A fitted model's guesses for possibly hypothetical materials (not simulated directly)

With ML-r²SCAN+rVV10, we obtain for non-crystalline AlTe3 (remark: a learned potential made the glass) a mass density ρm of 5.04 g/cm³.
With ML-DD-RSH-CAM, we obtain for a Li-on-Be substitution in Be2SnGeAs4 (I-4) (remark: further charges may be stable) a (0/−) thermodynamic transition level above the valence band edge of 0.01 eV.
With ML-r²SCAN+rVV10, we obtain for a TaN(11-20) [P-62m]/cubic BaSnO3(100) stack, coincidence cell 3 (remark: this method failed a lab check) an interfacial work of separation of 1.61 J/m2.
With ML-DFT (r2SCAN), we obtain for Ca2Zn7(100) surface (Cmcm) a surface energy γ of 0.99 J/m2.
With ML-DFT (r2SCAN), we obtain for the Zn_Y–Y_Zn double antisite in Y2ZnC (P63/mmc) (charge: 0) a formation energy of a close antisite pair of 2.97 eV.
Calculations on monolayer GaS on Pt(110) with ML-r²SCAN+rVV10 yield an energy per unit area to separate the interface into unrelaxed slabs of 1.27 J/m2.
Calculations on Th2Cr2TcClF14 (C2) with ML-r²SCAN+U+rVV10 yield an estimated electronic band gap of 1.76 eV.
Calculations on Sc2CuGa (P4/mmm) with ML-DFT (r2SCAN) yield an elastic shear modulus of 48.8 GPa.